Estimated by a model fitted to DFT

Crystal	System	Functional	Equilibrium binding energy at the conduction band's bottom [eV]
diamond cubic Si	S_Si substitutional defect next to a single F interstitial	ML-HSE06	1.18